Estimated by a model fitted to DFT

With ML-predicted HSE06, we obtain for Ge at a site normally held by Si immediately neighbouring Nb substituting for Si in α-quartz SiO2 an energy released by the reaction Ge_Si(0) + Nb_Si(0) → Ge_Si–Nb_Si(0) of 0.11 eV.
Calculations on substitutional Re on the W sublattice beside a Mo atom occupying a W site in 2H-WSe2 with ML-HSE06 yield a binding energy, neutral complex from neutral partners of -0.12 eV.
With ML-HSE06, we obtain for interstitial Fe in the first coordination shell of Sn occupying one Si site in β-Si3N4 a pair binding energy for a Fermi level at the conduction band's bottom of -0.22 eV.
Calculations on C on O's site next to K on La's site in rhombohedral LaAlO3 with ML-predicted HSE06 yield an energy lowering upon pairing, C_O(0) + K_La(-2) → C_O–K_La(-2) of 0.18 eV.
With ML-predicted HSE06, we obtain for Na at a Si site paired with a P atom occupying a Si site in silicon a binding energy for Na_Si(-1) + P_Si(+1) → Na_Si–P_Si(0) of 1.28 eV.
Calculations on B_Ca with a neighbouring V_Ca [-1] in CaF2 (fluorite-type) with ML-estimated r2SCAN yield a rate-limiting migration barrier of 1.63 eV.
Calculations on Sc on Ga's site next to interstitial N in wurtzite GaN (P63mc) with ML-HSE06 (remark: shallow levels aren't counted) yield a transition level above valence band (+2/+1) of 0.4 eV.
Calculations on Fe at an interstitial site adjacent to one Be atom in an interstitial position in zinc-blende SiGe (F-43m) (an ordered alloy) with ML-estimated HSE06 (remark: shallow levels aren't counted) yield a location of ε(+1/0) above the valence band edge of 0.58 eV.
Calculations on the Ti_Zr-V_Zr complex in ZrSiO4 (I41/amd) with ML-estimated HSE06 yield a pair binding energy at total charge -2 of 0.32 eV.
With ML-HSE06, we obtain for a nearest-neighbor pair of Mg substituting for Sr and an Al atom occupying a Ti site in antiferrodistortive SrTiO3 a stabilization energy of the pair in Al_Ti(+1) + Mg_Sr(0) → Al_Ti–Mg_Sr(+1) of 0.14 eV.
Calculations on an interstitial Cu atom next to substitutional In on the Zn site in zinc-blende ZnSe with ML-predicted HSE06 (remark: shallow levels aren't counted) yield a E(+2/0) − E_VBM of 1.85 eV.
With ML-HSE06, we obtain for gallium in place of one oxygen atom next to scandium at a hafnium site in HfZrO4 (Pc) (an ordered alloy) a reaction energy gain for Ga_O(+1) + Sc_Hf(-1) → Ga_O–Sc_Hf(0) of 0.71 eV.